Estimated by a model fitted to DFT

α-quartz SiO2 (P3221), interstitial O next to interstitial vanadium (V, which isn't a vacancy) by ML-HSE06 → binding energy (Fermi level at the conduction band minimum, energy cost of separating the pair) 0.2 eV
monoclinic HfO2, Se at an O site paired with an extra, interstitial Co atom by estimated HSE06 → reaction energy gain for Se_O(+4) + Co_i(+3) → Se_O–Co_i(+7) -1.95 eV
4H-SiC (P63mc), vanadium (V, which isn't a vacancy) on Si's site next to Zn on Si's site by estimated DFT-HSE06 → pairing energy (energy cost of separating the pair) for vanadium_Si (q = +1) + Zn_Si (q = -2) → (vanadium_Si–Zn_Si) (q = -1) 1.3 eV
wurtzite GaN (P63mc), N vacancy next to interstitial Cu by surrogate HSE06 → association energy for v_N(-1) + Cu_i(+1) → v_N–Cu_i(0) 2.31 eV